Estimated by a model fitted to DFT

Sb(0001)/rock salt-structured TaN(001) interface | estimated r²SCAN+rVV10 (remark: this method has passed no lab check, and failed one on pairs that react) | ideal work of separation: 1.23 J/m2